Surrogate-model predictions

Within ML-HSE06, a Fe interstitial beside F substituting for O in polar orthorhombic HfO2 is found to have a E_B (neutral) of 0.65 eV.